# Neural-network predictions for possibly hypothetical materials (not simulated directly)

## amorphous Zr47Si22W31 alloy
ML-r2SCAN meta-GGA results
remark: a learned potential made the glass; the modulus is about 15% above a fully relaxed glass's
E-modulus: 137 GPa

## Cu3Au(111) contact on BP(100), coincidence cell 2
ML-r2SCAN+rVV10 with HSE06 band edges results
remark: this method failed a lab check
Schottky barrier height for electrons: 1.3 eV

## LaAl0.75Sc0.25O3/PbTiO3 on PrScO3(001)
an ML model of a dielectric-dependent hybrid+SOC results
remark: this method failed a lab check
CBO (PbTiO3 − LaAl0.75Sc0.25O3): -2.4 eV

## CaScO(AsO4) [C2/c]
ML-r2SCAN meta-GGA results
CBM effective mass: 0.6 m0

## Mn2CrSe3S [Cm]
ML-r2SCAN meta-GGA results
incompressibility: 59 GPa

## CeNiTeO6 [P42nm]
ML-r2SCAN+U results
CBM effective mass: 32 m0

## MoO3 [Pnma], Re on Mo's site
ML-HSE06 hybrid DFT results
remark: further charges may be stable
(+1/0) defect level above the top of the valence band: 2.2 eV

## AlGa4FeRu [P2]
ML-HSE06 hybrid DFT results
predicted energy band gap: 0.0 eV